NiB on Ga2AsP(110) was studied in ML-r²SCAN with HSE06 band edges (remark: this method failed a lab check), where its electron barrier equals 1.0 eV. Within ML-r²SCAN with HSE06 band edges, Si (111) with a Zr₂Rh overlayer (remark: this method failed a lab check) is found to have an electron barrier of 0.3 eV. Within ML-r²SCAN with HSE06 band edges, O-terminated diamond (100) with a LaZn₄ overlayer (remark: this method failed a lab check) is found to have an electron barrier of 3.8 eV. Si (100) with a TaV₂ overlayer, with segregated Sc was studied in ML-r²SCAN with HSE06 band edges (remark: this method failed a lab check), where its electron barrier equals 0.4 eV. Within ML-r²SCAN with HSE06 band edges, GaN (0001) with a LaGe overlayer (remark: this method failed a lab check) is found to have an electron barrier of 0.6 eV. H-terminated diamond (110) with a RhPb₂ overlayer was studied in ML-r²SCAN with HSE06 band edges (remark: this method failed a lab check), where its electron barrier equals 4.9 eV. Within ML-r²SCAN with HSE06 band edges, TaSi2 on SiGe(001) (remark: this method failed a lab check) is found to have an electron barrier of 0.7 eV. Within ML-r²SCAN with HSE06 band edges, Ca2N on AlN(000-1) (remark: this method failed a lab check) is found to have an electron barrier of 3.2 eV. Pd3Sn on Si(111) was studied in ML-r²SCAN with HSE06 band edges (remark: this method failed a lab check), where its electron barrier equals 0.6 eV. ZnSe (110) with a VPt overlayer was studied in ML-r²SCAN with HSE06 band edges (remark: this method failed a lab check), where its electron barrier equals 0.9 eV. GaN (101̄0) with an Yb₃Si₅ overlayer was studied in ML-r²SCAN with HSE06 band edges (remark: this method failed a lab check), where its electron barrier equals 0.8 eV. O-terminated diamond (100) with an IrSi overlayer was studied in ML-r²SCAN with HSE06 band edges (remark: this method failed a lab check), where its electron barrier equals 3.2 eV. Within ML-r²SCAN with HSE06 band edges, Ti5Ge3 on β-Ga2O3(010) (remark: this method failed a lab check) is found to have an electron barrier of 0.2 eV. Within ML-r²SCAN with HSE06 band edges, Hf5Si3 on SiGe(001) (remark: this method failed a lab check) is found to have an electron barrier of 0.5 eV. Within ML-r²SCAN with HSE06 band edges, InGaAs₂ (110) with a NbGa₃ overlayer (remark: this method failed a lab check) is found to have an electron barrier of -0.1 eV. CdTe (001) with a TiNi overlayer was studied in ML-r²SCAN with HSE06 band edges (remark: this method failed a lab check), where its electron barrier equals 0.4 eV. GaAs (110) with a MoAl₅ overlayer was studied in ML-r²SCAN with HSE06 band edges (remark: this method failed a lab check), where its electron barrier equals 0.6 eV. Within ML-r²SCAN with HSE06 band edges, c-BN (001) with an IrSn overlayer (remark: this method failed a lab check) is found to have an electron barrier of 3.6 eV. AuIn2 on Ga2AsSb(110) was studied in ML-r²SCAN with HSE06 band edges (remark: this method failed a lab check), where its electron barrier equals 0.3 eV. CoSn2 on Ge(110) was studied in ML-r²SCAN with HSE06 band edges (remark: this method failed a lab check), where its electron barrier equals 0.6 eV. GaN (101̄0) with a RuZn₃ overlayer was studied in ML-r²SCAN with HSE06 band edges (remark: this method failed a lab check), where its electron barrier equals 1.3 eV. Si (111) with a Ti₂N overlayer, with segregated Be was studied in ML-r²SCAN with HSE06 band edges (remark: this method failed a lab check), where its electron barrier equals 0.4 eV. Within ML-r²SCAN with HSE06 band edges, Pd5B2 on ZnTe(001) (remark: this method failed a lab check) is found to have an electron barrier of 1.3 eV. InAs (100) with a WP₂ overlayer was studied in ML-r²SCAN with HSE06 band edges (remark: this method failed a lab check), where its electron barrier equals -0.4 eV. Within ML-r²SCAN with HSE06 band edges, Au on SiGe(110) (remark: this method failed a lab check) is found to have an electron barrier of 0.8 eV. Within ML-r²SCAN with HSE06 band edges, ScRe2 on SiGe(001) (remark: this method failed a lab check) is found to have an electron barrier of 0.4 eV. diamond (100) with a TiZn₃ overlayer was studied in ML-r²SCAN with HSE06 band edges (remark: this method failed a lab check), where its electron barrier equals 4.0 eV. Within ML-r²SCAN with HSE06 band edges, Ta3Sn on InGaAs2(001) (remark: this method failed a lab check) is found to have an electron barrier of 0.0 eV. diamond (110) with a LuSi overlayer was studied in ML-r²SCAN with HSE06 band edges (remark: this method failed a lab check), where its electron barrier equals 4.3 eV. Within ML-r²SCAN with HSE06 band edges, β-Ga₂O₃ (100) with a Ti₂AlN overlayer (remark: this method failed a lab check) is found to have an electron barrier of -0.1 eV. Within ML-r²SCAN with HSE06 band edges, c-BN (110) with a CaMg₂ overlayer (remark: this method failed a lab check) is found to have an electron barrier of 2.2 eV. 6H-SiC (0001̄) with a CoPt overlayer was studied in ML-r²SCAN with HSE06 band edges (remark: this method failed a lab check), where its electron barrier equals 0.9 eV.